Estimated by a model fitted to DFT

Task: estimate the ML-predicted r2SCAN+rVV10 result for MgWO4(010) with an AlAsO4(01-12) overlayer.
Answer: ideal work of separation (W_sep) 1 J/m^2

Task: estimate the ML-predicted r2SCAN+rVV10 result for F-43m ScNiSb(110) on R-3m B6P(10-11).
Answer: ideal work of separation (W_sep) 2.7 J/m^2

Q: What does ML-predicted r2SCAN+rVV10 give for RuAs2(010) with a Hf3Ge(110) overlayer (remark: this method failed a lab check: work of separation)?
A: The ideal work of separation (W_sep) is 3.7 J/m^2.

Task: estimate the ML-predicted r2SCAN+rVV10 result for Ta3N5(001) with a Ta6S(001) overlayer (remark: this method failed a lab check: work of separation).
Answer: ideal work of separation (W_sep) 4.3 J/m^2

Q: What does ML-predicted r2SCAN+rVV10 give for RbTmO2(0001) with a SrHfO3(001) overlayer?
A: The ideal work of separation (W_sep) is 0.3 J/m^2.

Task: estimate the ML-predicted r2SCAN+rVV10 result for Sr(001) on TiSi2(001) (C49 structure) (remark: this method has passed no lab check, and failed one on pairs that react).
Answer: separation work 1.4 J/m^2

Q: What does ML-predicted r2SCAN+rVV10 give for P63/mmc Ti3Al(10-10) on P-3m1 CaMg2Sb2(10-11) (remark: this method failed a lab check: work of separation)?
A: The ideal work of separation (W_sep) is 1.7 J/m^2.

Q: What does ML-predicted r2SCAN+rVV10 give for Fm-3m ScSb(100) on R-3m CuInO2(01-12) (remark: this method failed a lab check: work of separation)?
A: The ideal work of separation (W_sep) is 1 J/m^2.

Task: estimate the ML-predicted r2SCAN+rVV10 result for Pm-3m LaPb3(100) on Im-3m Mo(100).
Answer: ideal work of separation (W_sep) 2.8 J/m^2

Q: What does ML-predicted r2SCAN+rVV10 give for Na3As(10-10) with an YPt3(111) overlayer (remark: this method failed a lab check: work of separation)?
A: The ideal work of separation (W_sep) is 1.3 J/m^2.

Task: estimate the ML-predicted r2SCAN+rVV10 result for P42/mnm GeO2(100) on Pnnm CaCl2(110).
Answer: ideal work of separation (W_sep) 0.6 J/m^2

Q: What does ML-predicted r2SCAN+rVV10 give for ZnWO4(010) with a Cu(111) overlayer (remark: this method failed a lab check: a work of adhesion's change between two substrates)?
A: The separation work is 0.8 J/m^2.

Task: estimate the ML-predicted r2SCAN+rVV10 result for Ti3AlC2(0001) with a Li(110) overlayer.
Answer: ideal work of separation (W_sep) 1.9 J/m^2

Task: estimate the ML-predicted r2SCAN+rVV10 result for GaGeTe(0001) with an Y5Ge3(0001) overlayer (remark: this method failed a lab check: work of separation).
Answer: ideal work of separation (W_sep) 1 J/m^2

Task: estimate the ML-predicted r2SCAN+rVV10 result for Bi2TeO5(100) with a SrZnF4(001) overlayer.
Answer: ideal work of separation (W_sep) 0.6 J/m^2

Task: estimate the ML-predicted r2SCAN+rVV10 result for Ca4Al6O13(100) with an YPd3(100) overlayer (remark: this method failed a lab check: work of separation).
Answer: ideal work of separation (W_sep) 1.6 J/m^2

Task: estimate the ML-predicted r2SCAN+rVV10 result for Fd-3m LiZn(100) on Pm-3m TiTc(100).
Answer: ideal work of separation (W_sep) 3.3 J/m^2

Task: estimate the ML-predicted r2SCAN+rVV10 result for NdTe(100) with a Mo(100) overlayer.
Answer: ideal work of separation (W_sep) 2.5 J/m^2

Task: estimate the ML-predicted r2SCAN+rVV10 result for Y2BiO2(001) with an Al(100) overlayer.
Answer: ideal work of separation (W_sep) 2.4 J/m^2

Q: What does ML-predicted r2SCAN+rVV10 give for Mg2Sn(111) with a BeTe(111)B overlayer?
A: The ideal work of separation (W_sep) is 0.8 J/m^2.

Q: What does ML-predicted r2SCAN+rVV10 give for KNdTe2(10-11) with a Re(10-10) overlayer (remark: this method failed a lab check: work of separation)?
A: The ideal work of separation (W_sep) is 1.4 J/m^2.

Task: estimate the ML-predicted r2SCAN+rVV10 result for WS2(0001) with a TaN(11-20) (P-62m) overlayer (remark: this method failed a lab check: work of separation).
Answer: ideal work of separation (W_sep) 0.3 J/m^2

Task: estimate the ML-predicted r2SCAN+rVV10 result for IrGe(011) with a ScGe(001) overlayer.
Answer: ideal work of separation (W_sep) 2.7 J/m^2

Q: What does ML-predicted r2SCAN+rVV10 give for Ca4P2O(101) with a FeNi(101) overlayer (remark: this method failed a lab check: work of separation)?
A: The ideal work of separation (W_sep) is 1.7 J/m^2.